Crystal  Space group  Method  Enthalpy of formation [eV atom⁻¹]
Hf3Zr2Al3Cu3Tc4Ni3  P63mc  ML-r2SCAN  -0.50